| Compound | Space group | Method | Daylight transmission at 10 nm thickness [%] |
|---|---|---|---|
| Pd9BiHf2 | P4/mmm, #123 | ML-DFT-r2SCAN | 12.6 |
| Mg4Sr3Si4 | Immm, #71 | ML-DFT-r2SCAN | 16.3 |